Approximate values from a learned model for materials that may not exist (not first-principles results)

compound & symmetry & theory & result \\
\hline
Sr$_{2}$CrPd & #123 & ML-r2SCAN & imaginary part of the interband dielectric function at 5 eV 3.2 \\
La$_{2}$NBr$_{3}$ & #88 & ML-r2SCAN+U & electron DOS mass m$_{de}$ 5 m0 \\
Na$_{3}$UO$_{4}$(OH)$_{2}$ & #43 & ML-r2SCAN & magnetic moment 0.00 μB/atom \\
ordered YGe$_{0.25}$Si$_{0.75}$ & #25 & ML-r2SCAN & imaginary part of the interband dielectric function at 1 eV 19 \\
Sc2CrTi3P6 & P2/m & ML-r2SCAN & maximum on-site magnetic moment 2.8 μB \\
La$_{3}$AsC & #12 & ML-r2SCAN+rVV10 & ω$_{p}$,max 2.0 eV \\
Ag$_{2}$CuSnF$_{8}$ & #10 & ML-r2SCAN+U shifted to the HSE06 gap & direct optical absorption onset E$_{onset}$ at 1 μm⁻¹ 3.0 eV \\
SrBeAg$_{7}$Rh$_{7}$S$_{16}$ & #2 & ML-r2SCAN shifted to the HSE06 gap & long-wavelength Δn 0.08 \\